Output of a DFT surrogate (not calculations)

ML-r2SCAN predicts that S solute in Pd at 600 K has a free energy of grain boundary segregation of -1.1 eV.

ML-r2SCAN predicts that I in Al at 850 K has a free energy of grain boundary segregation of -1.8 eV.